Machine-learning estimates, not calculations

P4/mbm Nb3B2(100) on P-3m1 Ta2C(10-10)
functional: ML-estimated r2SCAN+rVV10
W_sep: 5.51 J m⁻²

TiB2(0001) [P6/mmm]/Mg2GeO4(111) [Fd-3m]
functional: ML-estimated r2SCAN+rVV10
remark: this method failed a lab check: work of separation
W_sep: 5.12 J m⁻²

Fm-3m SnF3(100) on Pm-3m CsPbBr3(100)
functional: ML-estimated r2SCAN+rVV10
W_sep: 0.37 J m⁻²

MgB2(10-11) [P6/mmm]/CoSn2(110) [I4/mcm]
functional: ML-estimated r2SCAN+rVV10
W_sep: 1.66 J m⁻²

PtSb(10-10) [P6_3/mmc]/TaO2(110) [P4_2/mnm]
functional: ML-estimated r2SCAN+rVV10
W_sep: 0.73 J m⁻²

Pnma Ir2Si(001) on Pmmn RuB2(110)
functional: ML-estimated r2SCAN+rVV10
W_sep: 4.42 J m⁻²

Ti2AlC(0001) [P6_3/mmc]/BaAl2O4(0001) [P6_322]
functional: ML-estimated r2SCAN+rVV10
remark: this method failed a lab check: work of separation
W_sep: 2.57 J m⁻²

Pm-3n Nb3Ge(100) on P63/mmc BN(0001)
functional: ML-estimated r2SCAN+rVV10
remark: this method failed a lab check: work of separation
W_sep: 0.51 J m⁻²